Estimates, from a fitted model

Columns: ML-estimated bulk modulus B [GPa]; ML-estimated Debye temperature [kelvin]; ML-estimated highest optical phonon frequency [cm⁻¹]
cubic Cr2Ir2O7 (space group Fd-3m): 247, 480, 750
Ge0.05Sn0.95: 48.9, 200, 170
Al18Co44Fe6Mn32: 156, 460, 370
Gd6SeO12: 150, 390, 720
Cl9In2K3: 15.1, 170, 310
Al8CoSc2: 97, 570, 380
Gd1.95La0.05Sn2O7: 194, 490, 730
YbNi1.2In0.8Sn: 90, 230, 230